{"formula": "As2O5(100) (P2_12_12_1)/ZrO2(100) (P4_2/nmc) junction", "xc": "ML-r2SCAN+rVV10 with HSE06 band edges", "E_v(As2O5) - E_v(ZrO2) [eV]": -1.2}
{"formula": "HfSiO4(100) (I4_1/amd)/Ge(111) (Fd-3m) junction", "xc": "ML-r2SCAN+rVV10 with HSE06 band edges", "E_v(HfSiO4) - E_v(Ge) [eV]": -4.8}
{"formula": "CaMg2Sb2(10-11) (P-3m1)/CuBS2(110) (I-42d) junction", "xc": "ML-r2SCAN+rVV10 with HSE06 band edges", "E_v(CaMg2Sb2) - E_v(CuBS2) [eV]": 1.8}
{"formula": "BaS(100) (Fm-3m)/MoSe2(0001) (P6_3/mmc) junction", "xc": "ML-r2SCAN+rVV10 with HSE06 band edges", "E_v(BaS) - E_v(MoSe2) [eV]": 0.1}
{"formula": "MgSc2S4(100) (Fd-3m)/Cu2ZnSnS4(100) (I-4) junction", "xc": "ML-r2SCAN+rVV10 with HSE06 band edges", "E_v(MgSc2S4) - E_v(Cu2ZnSnS4) [eV]": -1.1}
{"formula": "Mg2Sn(110) (Fm-3m)/MoSe2(0001) (P6_3/mmc) junction, fit 2", "xc": "ML-r2SCAN+rVV10 with HSE06 band edges", "E_v(Mg2Sn) - E_v(MoSe2) [eV]": 1.1}
{"formula": "Pnma Mg2SiO4(101) on Cmcm Sr3Sn2O7(100)", "xc": "ML-r2SCAN+rVV10 with HSE06 band edges", "E_v(Mg2SiO4) - E_v(Sr3Sn2O7) [eV]": -0.5}
{"formula": "Pnma GeS(100) on R-3m Ba3V2O8(0001)", "xc": "ML-r2SCAN+rVV10 with HSE06 band edges", "E_v(GeS) - E_v(Ba3V2O8) [eV]": 1.2}
{"formula": "MnF2(110) (P4_2/mnm)/C(110) (Fd-3m) junction, fit 2", "xc": "ML-r2SCAN+rVV10 with HSE06 band edges", "E_v(MnF2) - E_v(C) [eV]": -0.2}
{"formula": "Si(110) (Fd-3m)/La2O2Se(0001) (P-3m1) junction", "xc": "ML-r2SCAN+rVV10 with HSE06 band edges", "E_v(Si) - E_v(La2O2Se) [eV]": 1.6}
{"formula": "ZnSiAs2(110) (I-42d)/AgGaSe2(101) (I-42d) junction", "xc": "ML-r2SCAN+rVV10 with HSE06 band edges", "E_v(ZnSiAs2) - E_v(AgGaSe2) [eV]": 0.5}
{"formula": "BAs(111)B (F-43m)/SrZrO3(100) (Pm-3m) junction", "xc": "ML-r2SCAN+rVV10 with HSE06 band edges", "E_v(BAs) - E_v(SrZrO3) [eV]": 3.2}
{"formula": "MgCl2(0001) (P-3m1)/Bi12SiO20(110) (I23) junction", "xc": "ML-r2SCAN+rVV10 with HSE06 band edges", "E_v(MgCl2) - E_v(Bi12SiO20) [eV]": -2.7}
{"formula": "P42/ncm AuBr(001) on I-42m Ag2BaGeS4(001)", "xc": "ML-r2SCAN+rVV10 with HSE06 band edges", "E_v(AuBr) - E_v(Ag2BaGeS4) [eV]": -0.6}
{"formula": "SrTiO3(100) (Pm-3m)/GaP(111)A (F-43m) junction, fit 2", "xc": "ML-r2SCAN+rVV10 with HSE06 band edges", "E_v(SrTiO3) - E_v(GaP) [eV]": -2.2}
{"formula": "La2O2Te(101) (I4/mmm)/Zn3Mo2O9(10-2) (P2_1/m) junction", "xc": "ML-r2SCAN+rVV10 with HSE06 band edges", "E_v(La2O2Te) - E_v(Zn3Mo2O9) [eV]": 2.7}
{"formula": "Cmcm BaZnOS(010) on F-43m CdSe(110), fit 3", "xc": "ML-r2SCAN+rVV10 with HSE06 band edges", "E_v(BaZnOS) - E_v(CdSe) [eV]": -0.6}
{"formula": "Cu2ZnSnS4(100) (I-4)/Tm2O3(110) (Ia-3) junction", "xc": "ML-r2SCAN+rVV10 with HSE06 band edges", "remark": "4f levels left out", "E_v(Cu2ZnSnS4) - E_v(Tm2O3) [eV]": 1.8}
{"formula": "BaSrTi2O6(110) (I4mm) [perovskite (100)]/SrCO3(101) (Pnma) junction", "xc": "ML-r2SCAN+rVV10 with HSE06 band edges", "E_v(BaSrTi2O6) - E_v(SrCO3) [eV]": 0.7}
{"formula": "AlF3(0001) (R-3c)/Si3Ge(112) (P-4m2) [diamond structure (110)] junction", "xc": "ML-r2SCAN+rVV10 with HSE06 band edges", "E_v(AlF3) - E_v(Si3Ge) [eV]": -7.0}
{"formula": "BiF3(100) (Pnma)/HfPdSn(110) (F-43m) junction", "xc": "ML-r2SCAN+rVV10 with HSE06 band edges", "E_v(BiF3) - E_v(HfPdSn) [eV]": -4.0}
{"formula": "Rb2TeCl6(111) (Fm-3m)/KAuO2(011) (Pmmm) junction", "xc": "ML-r2SCAN+rVV10 with HSE06 band edges", "E_v(Rb2TeCl6) - E_v(KAuO2) [eV]": -0.7}
{"formula": "Li2S(111) (Fm-3m)/BaMoO4(101) (I4_1/a) junction", "xc": "ML-r2SCAN+rVV10 with HSE06 band edges", "E_v(Li2S) - E_v(BaMoO4) [eV]": 2.6}
{"formula": "R-3m Sb2Te2Se(0001) on P4mm BaTiO3(110)", "xc": "ML-r2SCAN+rVV10 with HSE06 band edges", "E_v(Sb2Te2Se) - E_v(BaTiO3) [eV]": 2.2}